YCrPb [I4/mmm, tetragonal] / ML-DFT-r2SCAN / imaginary part of the interband dielectric function at 1 eV 20.7
Y₂ScC₂ [C2/m, monoclinic] / ML-DFT-r2SCAN / single-crystal elastic constant C66 56.6 GPa
ZrRu2B2 [Fddd] / ML-DFT-r2SCAN / largest local moment 0.171 Bohr magnetons
C3IrO8 [Immm], at 300 K / ML-DFT-r2SCAN / 100 × τ_4ph⁻¹/τ_total⁻¹ for heat-carrying modes 24.1
Cu₂NbGa [P4/mnc, tetragonal] / ML-DFT-r2SCAN / average interband ε₂ between 800 and 2500 nm 29.2
Na17Re7PbCl48 [P-1] / ML-r²SCAN+rVV10 / Curie–Weiss temperature -38 K
TcMoH₄I₆Cl₆ [C2/c, monoclinic] / ML-DFT-HSE06 / predicted direct band gap 1.72 eV
Rb₂SiAs₂ [Ibam, orthorhombic] / ML-r²SCAN+rVV10 and r²SCAN / total IR intensity 1099 km/mol
HfSc₃BTe₄S₃ [P2/m, monoclinic] / ML-r²SCAN+rVV10 / minimum plasma energy ħω_p 0.52 eV
K₂CaCoF₆ [P2/m, monoclinic] / ML-r²SCAN+U / κL,min 1.04 W/mK
RbTiP₂O₇ [P2₁/c, monoclinic] / ML-r²SCAN+U / me*[001] 8.9 mₑ
CaYCuSe₂S [Cmcm, orthorhombic] / ML-r²SCAN shifted to the HSE06 gap / long-wavelength refractive-index anisotropy 0.047
Sr₄Ge₃PbN₈ [C222₁, orthorhombic] / ML-DFT-r2SCAN / Poisson ratio (ν) 0.295
OsO₂(110)/Zn(0001) interface / ML-r²SCAN+rVV10 (remark: this method failed a lab check) / interfacial work of adhesion (bounded above by 2γ of the metal) 1.18 J/m2
La₅Sc₃ [Cmmm, orthorhombic] / ML-DFT-r2SCAN / imaginary part of the interband dielectric function at 1.25 eV 39.4
Ba₄Nb₉InAg₃Ru₃ [Pmm2, orthorhombic] / ML-DFT-r2SCAN / theoretical density 7.40 g/cm3